Estimated by a model fitted to DFT

| Crystal | Space group | System | Functional | Remark | Result |
|---|---|---|---|---|---|
| alpha-Al2O3 | R-3c | C_O-V_Al pair | estimated HSE06 | shallow levels aren't counted | transition level above valence band (-4/-5) 5.64 eV |
| zinc-blende GaP | - | nearest-neighbor pair of a missing gallium atom and tantalum replacing a gallium atom | ML-predicted HSE06 | shallow levels aren't counted | thermodynamic charge transition level (0/-1) from the valence band 0.72 eV |
| 4H-SiC | - | substitutional platinum on the silicon sublattice paired with a selenium atom occupying a silicon site | surrogate HSE06 | shallow levels aren't counted | thermodynamic charge transition level (-1/-2) from the valence band 2.88 eV |
| rutile SnO2 | - | Mo on Sn's site next to interstitial Be | ML-estimated HSE06 | shallow levels aren't counted | position of the +4/+3 level above the VBM 1.33 eV |
| α-quartz SiO2 | - | Cu on Si's site next to interstitial Li | ML-estimated HSE06 | shallow levels aren't counted | -1/-2 thermodynamic level (from VBM) 4.39 eV |
| rutile TiO2 | P42/mnm | O at a Ti site beside substitutional Ag on the Ti sublattice | estimated HSE06 | shallow levels aren't counted | energy of the -4/-5 transition above the valence band top 2.9 eV |
| HfZrO4 | Pc | La at a site normally held by Zr and the Ti-on-Zr substitution on neighbouring sites, an ordered alloy | surrogate HSE06 | shallow levels aren't counted | -1/-2 charge-state transition energy above the VBM 4.04 eV |
| zircon, ZrSiO4 | - | Na interstitial paired with the V_Zr defect at nearest-neighbour distance | estimated HSE06 | shallow levels aren't counted | -1/-3 ionization level above the VBM 1.7 eV |
| zinc-blende GaAs | - | substitutional Sn on the Ga site with interstitial K as its nearest neighbour | ML-predicted HSE06 | shallow levels aren't counted | +2/0 thermodynamic level (from VBM) 1.25 eV |
| bixbyite In2O3 | - | nearest-neighbour pair of substitutional Mg on the In site and Li on the In sublattice | ML-predicted HSE06 | shallow levels aren't counted | 0/-1 level, VBM-referenced 1.24 eV |
| hafnon, HfSiO4 | - | Re on Hf's site next to Se on O's site | ML-estimated HSE06 | shallow levels aren't counted | ε(0/-1) above the valence band maximum 5.13 eV |
| crystalline InGaZnO4, with Ga and Zn ordered in rows | - | Na-on-Zn substitution paired with Li occupying one Zn site at nearest-neighbour distance | estimated HSE06 | shallow levels aren't counted | thermodynamic -1/-2 level above the valence band 1.22 eV |
| β-Ga2O3 | - | C on Ga's site next to N on O's site | estimated HSE06 | shallow levels aren't counted | (+1/0) level measured from the valence band maximum 1.86 eV |
| h-BN | P63/mmc | indium substituting for boron paired with nitrogen replacing a boron atom | surrogate HSE06 | shallow levels aren't counted | transition level above valence band (+1/0) 2.03 eV |
| monoclinic ZrO2 | - | N on the O site paired with P substituting for O | ML-estimated HSE06 | shallow levels aren't counted | transition level above valence band (+2/+1) 3.05 eV |
| bulk 2H-WS2 | - | one Be atom in an interstitial position as a nearest neighbour of Be at a site normally held by W | ML-HSE06 | shallow levels aren't counted | 0/-1 level relative to the VBM 0.64 eV |
| molybdenite (MoS2) | P63/mmc | Na on Mo's site next to interstitial Ni | ML-estimated HSE06 | shallow levels aren't counted | (-1/-2) level measured from the valence band maximum 0.88 eV |
| monoclinic HfO2 | - | Sc on the Hf site paired with a Ta atom occupying a Hf site | ML-HSE06 | shallow levels aren't counted | 0/-1 ionization level above the VBM 4.79 eV |
| zinc-blende SiGe | - | Zr on Si's site next to a vacancy of Si, an ordered alloy | ML-predicted HSE06 | shallow levels aren't counted | ε(0/-1) above the valence band maximum 0.4 eV |
| wurtzite AlN | P63mc | nickel atom occupying an aluminum site next to a nitrogen interstitial | ML-HSE06 | shallow levels aren't counted | ε(+1/0) above the valence band maximum 1.29 eV |
| wurtzite GaN | P63mc | Li_Ga-Cl_i pair | ML-HSE06 | shallow levels aren't counted | +1/0 level relative to the VBM 0.47 eV |
| rutile GeO2 | - | Se on the O sublattice as a nearest neighbour of one Co atom in an interstitial position | ML-predicted HSE06 | shallow levels aren't counted | +5/+3 ionization level above the VBM 0.09 eV |
| rhombohedral LaAlO3 | R-3c | substitutional Mg on the Al sublattice next to interstitial Li | surrogate HSE06 | shallow levels aren't counted | E(+2/+1) − E_VBM 0.11 eV |
| fluorite CaF2 | - | one Zn atom in place of a host Ca atom next to a single Cl atom replacing F | ML-estimated HSE06 | shallow levels aren't counted | +1/0 thermodynamic level (from VBM) 1.86 eV |